Machine-learning estimates, not calculations

Crystal & Functional & Remark & Result \\
\hline
ZnP2(001)/SrF2(111) stack & ML-r2SCAN+rVV10 & - & interface separation energy 0.37 J/m^2 \\
GaN(10−10) (wurtzite type) covered by Ba(110) & ML-r2SCAN+rVV10 & this method failed its lab check & work of interfacial separation per unit area 1.7 J/m^2 \\